Predictions of a model fitted to DFT for known or invented materials (not calculations)

Calculations on the (010) surface of Sr3FeN3 in Cmcm with ML-r²SCAN yield a r2SCAN-calculated sulfur adsorption energy ΔE_S of -2.06 eV.
With ML-r²SCAN, we obtain for the (001) surface of MnAgAl in Cmcm a r2SCAN-calculated sulfur adsorption energy ΔE_S of -1.75 eV.
With ML-RPBE, we obtain for the (112) surface of W8U in I4/mmm a ΔE_O (RPBE) of -1.92 eV.
With ML-RPBE, we obtain for the (100) surface of ErFe8Al4 in I4/mmm a ΔE_H (RPBE) of -0.64 eV.